Estimates, from a fitted model

# ML-estimated elastic constant C11 [gigapascals]
Mg0.21Nb0.79PbO3 (Pm-3m, #221): 167
SiB2Rh5: 344
Ti10Re21: 404
AlCO3: 343
Ba2V4AgF25: 37.0
CrH3: 144
bromine monofluoride: 13.6
CsKCl2: 37.9